Machine-learning estimates, not calculations

formula	symmetry	case	method	remark	result
hafnon (HfSiO4)	-	nearest-neighbor pair of Fe substituting for Hf and B replacing a Si atom	ML-predicted HSE06	-	binding energy for B_Si(-1) + Fe_Hf(-1) → B_Si–Fe_Hf(-2) -0.24 eV
4H-SiC	-	vacancy of C next to interstitial Cu	surrogate HSE06	shallow levels aren't counted	transition level above valence band (+2/+1) 0.92 eV
B4 ZnO	-	complex of one Hf atom in place of a host Zn atom and one B atom in place of a host Zn atom at nearest-neighbour separation	ML-predicted HSE06	-	binding energy (positive if they attract) (Fermi level at mid-gap) -0.59 eV
beta-Ga2O3	-	nearest-neighbor pair of interstitial Cl and a C_i interstitial	ML-predicted HSE06	shallow levels aren't counted	ε(+1/0) referenced to the valence band edge 3.25 eV
cuprite Cu2O	-	nearest-neighbor pair of an oxygen vacancy and tantalum replacing a copper atom	ML-predicted HSE06	-	binding energy evaluated at the conduction band's bottom 0.29 eV
C	Fd-3m	interstitial Be paired with a Co_i interstitial	ML-estimated HSE06	-	binding energy (positive if they attract) (between neutral defects) 1.34 eV
zinc-blende ZnTe	-	nearest-neighbor pair of Si substituting for Zn and Mg in place of one Zn atom	surrogate HSE06	-	reaction energy gain for Mg_Zn(0) + Si_Zn(+2) → Mg_Zn–Si_Zn(+2) 0.12 eV
BN	F-43m	Na on B's site next to interstitial Na	ML-predicted HSE06	-	defect-pair binding energy for Na_B(-1) + Na_i(+1) → Na_B–Na_i(0) 1.91 eV
bulk 2H-WSe2	-	nearest-neighbor pair of an O interstitial and substitutional Sn on the W sublattice	estimated HSE06	shallow levels aren't counted	-1/-2 level relative to the VBM 0.74 eV
2H-AlN	-	Y on the Al sublattice immediately neighbouring one Mn atom in place of a host Al atom	estimated HSE06	-	binding energy of the complex formed via Mn_Al(+2) + Y_Al(0) → Mn_Al–Y_Al(+2) 0.17 eV
sphalerite ZnSe	-	nearest-neighbor pair of a Ni atom at an interstitial site and a missing Se atom	ML-predicted HSE06	shallow levels aren't counted	+2/0 thermodynamic level below the CBM 1.14 eV
SnO2	-	interstitially diffusing Br with charge +1, rutile	estimated r2SCAN	-	migration barrier 0.52 eV
bixbyite Y2O3	-	Ba on Y's site next to Fe on Y's site	ML-estimated HSE06	shallow levels aren't counted	+2/+1 level relative to the VBM 0.3 eV
alpha-quartz SiO2	-	Li_i-O_i pair	ML-predicted HSE06	-	binding energy for all-neutral constituents 4.97 eV
alpha-Al2O3	R-3c	one Re atom in place of a host Al atom and Zn on the Al sublattice side by side	surrogate HSE06	shallow levels aren't counted	transition level above valence band (-1/-2) 6.95 eV
rutile TiO2	-	Nb-on-Ti substitution adjacent to the S_O substitutional defect	surrogate HSE06	shallow levels aren't counted	transition level above valence band (+1/0) 3.09 eV
m-HfO2	-	nearest-neighbour configuration of one I atom in place of a host O atom and Nb at a site normally held by Hf	ML-predicted HSE06	-	binding energy for I_O(+1) + Nb_Hf(+1) → I_O–Nb_Hf(+2) 0.07 eV
zinc-blende GaAs	-	interstitial H beside Fe substituting for Ga	surrogate HSE06	-	fixed-charge binding energy (q = 0) 0.94 eV
bixbyite Sc2O3	-	nearest-neighbour pair of the F_i defect and the Mn interstitial	surrogate HSE06	-	complex binding energy for total charge +4 0.3 eV
GaSb	-	-1 state of the P interstitial, zinc-blende	surrogate r2SCAN	-	migration barrier 0.82 eV
bulk 2H-WS2	-	nearest-neighbor pair of a Co atom at an interstitial site and Te replacing a S atom	estimated HSE06	-	association energy for Te_S(0) + Co_i(0) → Te_S–Co_i(0) -0.09 eV
wurtzite GaN	-	complex of the Mn_Ga substitutional defect and substitutional Cl on the N site at nearest-neighbour separation	ML-predicted HSE06	shallow levels aren't counted	transition level for +2/+1 relative to the VBM 0.7 eV
monoclinic ZrO2	P21/c	Cr_i defect next to a single Re atom replacing Zr	surrogate HSE06	shallow levels aren't counted	location of ε(+2/+1) above the valence band edge 3.25 eV
c-In2O3	-	Li on In's site next to Si on O's site	ML-HSE06	-	binding energy with the Fermi level at the conduction band's bottom 2.13 eV